These calculated values have been blurred a little, so none is exact

| Crystal | Symmetry | System | Functional | Binding energy (positive if they attract) (between neutral defects) [eV] |
|---|---|---|---|---|
| HfO2 | Pca21 | single H interstitial paired with substitutional La on the Hf site at nearest-neighbour distance | approximate HSE06 | 4.67 |